Machine-learning estimates, not calculations

Q: What does estimated HSE06 give for the O_C-Fe_i pair in 4H-SiC?
A: The neutral complex dissociation energy is 1.35 eV.